compound  symmetry  functional  intraband plasma frequency [eV]
Ba6Al5CuPd3Pt6  Cmm2  ML-r²SCAN  2.70